| Crystal | Symmetry | Case | Functional | Ionization potential [eV] |
|---|---|---|---|---|
| (10-11) Ir<sub>2</sub>Sn<sub>3</sub>Te<sub>3</sub> surface | R-3 | from the bulk band edges | ML-HSE06 | 4.7 |